- HfMo$_{2}$/β-Ga$_{2}$O$_{3}$(100): ML-DFT (r2SCAN) interface energy -2.52 J/m²
- Bi$_{3}$Cl$_{3}$O in P6$_{3}$/m, neutral V$_{Bi}$, at the Bi-rich extreme: ML-r2SCAN+rVV10 defect formation energy 0.22 eV